Approximate values: calculated results with some random noise added.

In this work, the segregation energy per defect for Mo Σ9(114) GB + V_Mo (tight site) at the approximate r²SCAN (Ansatz, on a learned potential's structure, mesh ang: 32) level is -3.0 eV.
Modelling substitutional carbon on the oxygen site next to substitutional tin on the silicon site in low quartz (silicon(IV) oxide) (remark: C_O–Sn_Si(+3) may not be converged; C_O–Sn_Si(+2) may not be converged; the host may rearrange around C_O–Sn_Si(+2)) with approximate r²SCAN, one finds that the transition level above valence band (+3/+2) is -0.29 eV.
Turning to Cl on O's site next to Cl on O's site in α-Al2O3 (R-3c) (remark: at or just beyond a band edge in HSE06), the approximate HSE06 transition level above valence band (0/-1) amounts to about 8.6 eV.
For Ti migration by the vacancy mechanism in Ag (Fm-3m, fcc, on Ag's site, paired with a vacancy of Ag), we find the approximate r²SCAN activation energy of diffusion to be about 1.21 eV.
For a system consisting of a substitutional arsenic impurity next to a substitutional tin impurity in diamond-cubic germanium, the approximate r²SCAN lowest energy found relative to the nearest pair (charge +1, 4.01 Å apart) is about 0.01 eV.
Using approximate HSE06 + spin-orbit coupling, we find that the hole barrier from the first layer into the second for a MgS/ZnSe heterostructure on a (110) GaAs substrate is about -1.58 eV.
Note that the approximate r²SCAN migration barrier (along [1 0 0]) for Cr migration by the interstitial mechanism in HfZrO4 (Pc, ordered ferroelectric, charge 0, unpaired electrons: 2) (remark: If the spin changes on the way, to 4 unpaired electrons, the barrier in r2SCAN could be as low as 1.94 eV; If the spin changes on the way, to 4 unpaired electrons, the barrier in HSE06 could be as low as 1.79 eV) is 1.85 eV.
In approximate r²SCAN+rVV10, the work of separation associated with a rhombohedral CsGeI3 (11-20)/cubic In2O3 (110) junction is 0.9 J/m².
Checked the approximate r²SCAN+rVV10 with HSE06 band edges hole barrier for a CsCl-type TmTl (111) contact to rhombohedral InSe (0001) (remark: this method failed a lab check: a barrier's change between two metals on one substrate; 4f levels left out) and got 0.36 eV.
The predicted segregation energy per defect for a Σ3(111) grain boundary in Co with N for its tight atom, in a 4-fold cell, using approximate r²SCAN (Ansatz, grain ang: 14, mesh ang: 32, relaxed ang: 9), is 1.2 eV.
System: F on O's site next to a vacancy of La in hexagonal La2O3 (P-3m1) (remark: the host may rearrange around F_O–v_La(0); F_O–v_La can rearrange into a lower defect; a level of F_O(0) may be missing; the host may rearrange around v_La(0)); functional: approximate HSE06; binding energy (positive if they attract) (between neutral defects): about 3.8 eV.
